Estimates from a network trained on simulations for possibly hypothetical materials (not calculations).

crystal & symmetry & system & theory & remark & result \\
\hline
intermetallic Sm$_{5}$Rh$_{2}$Mg & I4/mcm & - & ML-r2SCAN & - & bulk elastic modulus 55 GPa \\
Na2Li3IrO6 & C2/m & (001) surface & ML-r2SCAN & - & E$_{vac}$ − E$_{F}$ 3.45 eV \\
intermetallic ScMgCuAl & Cmm2 & - & ML-r2SCAN & - & modulus of rigidity 45.8 GPa \\
rhombohedral Sr$_{2}$NI (0001)/orthorhombic ZrGeTe$_{4}$ (010) heterojunction & - & - & ML-r2SCAN+rVV10 with HSE06 band edges & - & valence-band edge of Sr$_{2}$NI above that of ZrGeTe$_{4}$ -1.35 eV \\
Pd (001)/ZrN (110) (rock salt structure) & - & - & ML-r2SCAN+rVV10 & this method failed a lab check & interface separation energy 3.87 J m⁻² \\
amorphous SiO2/HfO2 with an oxide layer of 75% Sr and 25% Sc & - & - & ML-r2SCAN & a learned potential made the glass; this method failed a lab check; the HfO2 is largely crystalline & gate threshold voltage shift -0.958 V \\
amorphous Si-Zr-O (cation ratio Si:Zr = 54:46) & - & - & ML-r2SCAN & a learned potential made the glass & static relative permittivity 9.7 \\
CoCdS2 & Pna21 & (100) face & ML-r2SCAN+rVV10 & - & γ$_{surf}$ 0.67 J m⁻² \\
Nb$_{5}$Ru$_{4}$Si$_{4}$ (niobium ruthenium silicide) & I4/m & neutral vacant ruthenium site ($\mathrm{Va_{Ru}}$), ruthenium-rich environment & ML-r2SCAN & - & formation energy E$_{f}$ 2.18 eV \\
intermetallic AuIn$_{2}$(001) & C2/m & - & ML-r2SCAN+rVV10 & - & E$_{vac}$ − E$_{F}$ 4.20 eV \\
amorphous SiO$_{2}$/HfO$_{2}$ stack with an oxide layer whose cations are 50% magnesium and 50% yttrium & - & - & ML-r2SCAN & a learned potential made the glass; this method failed a lab check; the HfO2 is largely crystalline & gate threshold voltage shift -0.371 V \\
RhY on top of a-ZrO$_{2}$ & - & - & ML-r2SCAN & a learned potential made the glass; this method failed a lab check & WF_eff 3.63 eV \\